Surrogate-model predictions

crystal  space group  system  theory  binding energy (positive if they attract) (C_O(+4) + Cd_Hf(-2) → C_O–Cd_Hf(+2)) [eV]
HfO2  Pca21  C on O's site next to Cd on Hf's site  ML-estimated HSE06  3.02